Neural-network predictions:

Q: What does ML-r²SCAN give for NbCrN on ZnO(10-10)?
A: The interface energy is -1.13 J/m^2.

Task: estimate the ML-r²SCAN result for AuSn on AlN(10-10).
Answer: interface energy 1.89 J/m^2

Q: What does ML-r²SCAN give for OsO2 on BeTe(001)?
A: The interface energy is -3.10 J/m^2.

Q: What does ML-r²SCAN give for Mg3La on SiGe(001)?
A: The interface energy is -0.40 J/m^2.

Q: What does ML-r²SCAN give for NbC on AlAs(110)?
A: The interface energy is 1.02 J/m^2.

Q: What does ML-r²SCAN give for MoB on β-Ga2O3(100)?
A: The interface energy is 2.41 J/m^2.

Q: What does ML-r²SCAN give for ScNi on GaN(10-10)?
A: The interface energy is -0.69 J/m^2.

Q: What does ML-r²SCAN give for ErAu on CdZnTe2(001)?
A: The interface energy is -0.27 J/m^2.

Task: estimate the ML-r²SCAN result for HfSn on 3C-SiC(001).
Answer: interface energy 1.58 J/m^2

Task: estimate the ML-r²SCAN result for HfC on InAlAs2(001).
Answer: interface energy 0.90 J/m^2

Q: What does ML-r²SCAN give for RuB2 on diamond(001)?
A: The interface energy is 4.14 J/m^2.

Task: estimate the ML-r²SCAN result for YGa2 on Si(001).
Answer: interface energy 0.68 J/m^2

Task: estimate the ML-r²SCAN result for TaB2 on Si(110), with Zr segregation.
Answer: interface energy 0.60 J/m^2

Task: estimate the ML-r²SCAN result for Pd3Sn on Si(001), with segregated Ir.
Answer: interface energy 0.02 J/m^2

Task: estimate the ML-r²SCAN result for HfRh on GaP(001).
Answer: interface energy 0.39 J/m^2

Task: estimate the ML-r²SCAN result for Nb2Se3 on 4H-SiC(0001).
Answer: interface energy 2.09 J/m^2